A machine-learned model estimated all of the following values to approximate the stated functional; they are not calculations or measurements. Some random noise has been added.

Result for a single Ta interstitial at the plane of contact between MgPd and Si(111) (remark: an idealized interface), surrogate r2SCAN level, segregation energy per dopant atom: -1.5 eV.
Within the surrogate HSE06 approximation, the neutral complex binding energy for the first-neighbour pair formed by a vacant Ge site and Ag at an interstitial site in SiGe takes the value 3.7 eV.
The surrogate HSE06 number for the vacancy-dopant cluster binding energy (amount by which the neutral cluster lies below all its isolated neutral parts) of the Al2BV complex in silicon is 3.10 eV.
The surrogate HSE06 binding energy (separated minus paired, all defects neutral) for substitutional Ag on the Ge site as a nearest neighbour of the Fe_Ge substitutional defect in Ge is 0.12 eV.
At the surrogate r2SCAN level, the relaxed adhesion energy (work per area to split the interface, minimized over which surface keeps the impurity) for Rh(111)/α-silicon nitride-type Si3N4(0001) with B at a dose of 5.8e14 cm^-2 between film and substrate (remark: not checked against measurements) is about 2.7 J/m2.
Our surrogate HSE06 estimate of the pair stabilization energy (energy saved by combining two neutral defects into a neutral complex) for Ba at a site normally held by Ge immediately neighbouring the Mg-on-Ge substitution in Ge is about 2.4 eV.
This section concerns the 1NN complex of an interstitial Pt atom with the W_Ge substitutional defect in Ge, whose binding energy (separated minus paired, all defects neutral) in surrogate HSE06 is 1.3 eV.
Using surrogate r2SCAN, we find that the best-site segregation energy (interface minus semiconductor interior) for an interface between Nb6C5 and Si(111) containing H at an interstitial site (remark: an idealized interface) is about -1.4 eV.
The surrogate r2SCAN bulk-to-interface segregation energy for C substituting for Si at the interface of SiGe(110) with an overlayer of Tl (remark: an idealized interface) is -0.4 eV.
Surrogate HSE06 predicts the incremental binding energy (separate cluster and interstitial minus the combined complex, all neutral) for a cluster of three Si substituted next to a vacancy in germanium after capturing an extra Au atom between lattice sites to be 5.2 eV.
Estimated complex binding energy (sum of the two neutral formation energies minus that of the neutral pair) for an interstitial Pd atom as a nearest neighbour of Pd substituting for Si in SiGe, ordered as zinc blende (the real alloy is random) (surrogate HSE06): 1.81 eV.
Entry for Cu(001) bonded to CoSi(110) (FeSi structure) with Cl impurities at 3.7e14 cm⁻² in between (remark: not checked against measurements): surrogate r2SCAN work of adhesion (energy per area to part the interface into relaxed surfaces, leaving the impurity where the energy is lower) = 0.8 J/m2.
For the segregation energy (final minus initial energy as the dopant leaves the semiconductor interior for the best interface site) of substitutional P on the Ge site at the Lu3Si5 (AlB2 type with ordered vacancies)/Ge(111) interface (remark: an idealized interface), surrogate r2SCAN yields -1.48 eV.
Entry for Au(111) on zinc blende-type SiC(110) with B at an areal density of 8.5 nm^-2 trapped beneath the film (remark: this method failed its lab check): surrogate r2SCAN+rVV10 impurity-modified work of separation = about 3.36 J/m².
Density functional theory with surrogate r2SCAN puts the relaxed film-substrate work of separation for Sn(100) bonded to PdCoO2(01-12) (delafossite structure) with 0.50 ML of H in between (remark: not checked against measurements) at 0.75 J/m².
Turning to Al2O3 (R-3c) containing Zr at a site normally held by Al and the Sb-on-O substitution as nearest neighbours, the surrogate HSE06 neutral complex binding energy amounts to about 3.3 eV.
The segregation energy (dopant energy at the best interface site minus that inside the semiconductor) for an extra Mo atom between lattice sites at the TiSi/SiGe(001) interface (remark: an idealized interface), according to surrogate r2SCAN, is -2.3 eV.
Result for a layer of Nb(110) on a substrate of FeB-type HfSi(210) with F at 10.4 atoms per nm² sandwiched between them (remark: not checked against measurements), surrogate r2SCAN level, relaxed adhesion energy (work per area to split the interface, minimized over which surface keeps the impurity): 0.9 J/m2.
